Neural-network predictions (not first-principles results)

Crystal	Method	Remark	E-modulus [GPa]
amorphous La75Sr17Hf8 oxide	ML-r2SCAN+rVV10	a learned potential made the glass	74
amorphous S56Si25Zr19 oxide	ML-r2SCAN+rVV10	a learned potential made the glass	56
Ge42Ga33Se25 glass	ML-r2SCAN+rVV10	a learned potential made the glass	71
84.5HfO2–7Ta2O5–8.6SiO2 glass (mol%)	ML-r2SCAN+rVV10	a learned potential made the glass	136
60.5HfO2–16.3Al2O3–23.3SiO2 glass (mol%)	ML-r2SCAN+rVV10	a learned potential made the glass	130
55HfO2–20SiO2–16SrO–9ZrO2 glass (mol%)	ML-r2SCAN+rVV10	a learned potential made the glass	107
amorphous Zn48In29Ga23 oxide	ML-r2SCAN+rVV10	a learned potential made the glass	100
45.1Al2O3–31.9La2O3–23TiO2 glass (mol%)	ML-r2SCAN+rVV10	a learned potential made the glass	100